* Zr2V4Re18C3 (P3), (0001) surface: ML-DFT-r2SCAN workfunction 4.34 eV
* CuZn(110) on an YTaO4(−111) substrate: ML-r2SCAN+rVV10 with HSE06 band edges E_c − E_F at the interface 1.73 eV
* As4Cu2Mg2Sr3 (#164): ML-r2SCANh high-frequency dielectric constant 8.7
* C15 Ir2La: ML-DFT-r2SCAN ρ(300 K) 64 μΩ cm
* AuBa5KNd2S8 (#19): ML-DFT-r2SCAN high-frequency dielectric constant 5.24
* AlGaSb (12.5% Al)–Hg0.3125Zn0.6875Se0.375Te0.625 heterointerface, (110) orientation, at the in-plane lattice constant of GaSb: ML-HSE06+SOC (remark: this method failed a lab check) band offset VBM(Al0.125Ga0.875Sb) − VBM(Hg0.3125Zn0.6875Se0.375Te0.625) 0.68 eV
* amorphous Sb76Te20S4: ML-r2SCAN+rVV10 (remark: a learned potential made the glass) ΔE_f 0.07 eV/atom
* Sm2HgO4 (C2/m): ML-DFT-r2SCAN high-frequency dielectric constant 4.38
* V2O5(001) (P2_1/m)/Th3P4(100) (I-43d) interface: ML-r2SCAN+rVV10 (remark: this method failed a lab check) work of separation 2.07 J/m2
* Ga4AlSb5 (R3m), Si on Ga's site: ML-DFT-HSE06 (remark: further charges may be stable) charge-state transition level (0/+1) referenced to the VBM 0.98 eV
* O5SnSr3 (#215): ML-DFT-r2SCAN static dielectric constant ε_0 11.2
* β-(Al0.125Ga0.875)2O3–β-Al0.25In0.5Ga1.25O3 heterointerface, (001) orientation, at the in-plane lattice constant of β-Al0.5Ga1.5O3: an ML model of a dielectric-dependent hybrid+SOC (remark: this method failed a lab check) band offset VBM(β-Al0.25Ga1.75O3) − VBM(β-Al0.25In0.5Ga1.25O3) -0.25 eV